Surrogate-model predictions for possibly hypothetical materials (not simulated directly).

With ML-DFT (r2SCAN), we obtain for the Au3Bi–a-HfO2 interface (remark: a learned potential made the glass; this method failed a lab check) an effective metal work function of 4.39 eV.
Calculations on the AgHTe4(111) surface (P2/m, monoclinic) with ML-r²SCAN+rVV10 yield an E_surf of 0.29 J/m².
Calculations on amorphous SiTaON (31.6 at.% Si, 2.7 at.% Ta, 57.2 at.% O and 8.5 at.% N) with an ML model of a learned potential yield a density ρ of 2.78 g/cm^3.
Calculations on the BiW4O12(10-1) surface (C2/m, monoclinic) with ML-DFT (r2SCAN) yield an E_surf of 0.76 J/m².
With ML-r²SCAN+rVV10, we obtain for F-43m ZnS(110) on Fm-3m TbN(100) (remark: this method failed a lab check) an interfacial work of separation of 0.77 J/m².
Calculations on Nb8O45S8 (R-3, rhombohedral) with ML-DFT (r2SCAN) yield a me* of 8.8 m_0.
Calculations on In0.1875Al0.625Ga0.1875Sb/In0.875Al0.125As0.0625P0.9375, (001) orientation, at the in-plane lattice constant of InAs0.375P0.625 with ML-HSE06 with spin–orbit coupling (remark: this method failed a lab check) yield a conduction-band offset (second layer minus the first layer) of -0.57 eV.
With ML-hybrid DFT (HSE06), we obtain for amorphous silicon strontium lanthanum titanium oxide (Sr/(Si+Sr+La+Ti) = 0.12, La/(Si+Sr+La+Ti) = 0.08, Ti/(Si+Sr+La+Ti) = 0.08) (remark: a learned potential made the glass) a predicted band gap including tail states of 4.87 eV.
Calculations on Va_{V}^0 in V3BiO9 (P21/m, monoclinic) (V-rich) with ML-DFT (r2SCAN) yield an E_form of 10.88 eV.
With ML-r²SCAN+rVV10, we obtain for GaLiOSe (I212121, orthorhombic) a predicted band gap Eg of 2.66 eV.
Calculations on silicon dissolved at low concentration in Re (P63/mmc, hexagonal) with ML-DFT (r2SCAN) yield a solution energy referenced to the solute's elemental chemical potential of 0.02 eV.
With ML-r²SCAN+rVV10, we obtain for Cd3CaRb4Cl12 (Im-3m, cubic) a mh* of 1.17 m_0.
Calculations on amorphous Ge48As29Se23 with ML-r²SCAN with HSE06's shift (remark: a learned potential made the glass; this method failed a lab check) yield a predicted Tauc gap of 0.54 eV.
With ML-DFT (r2SCAN), we obtain for AlOCl (Pmn21) an incompressibility of 31.0 GPa.
Calculations on C15H15Br3O3S (P-1, triclinic) with ML-r²SCAN+rVV10 yield a me* of 6.7 m_0.
With ML-r²SCAN+rVV10, we obtain for amorphous Si0.574C0.426:H (46 at.% H, 1.795 g/cc) (remark: a learned potential made the glass) an E of 63 GPa.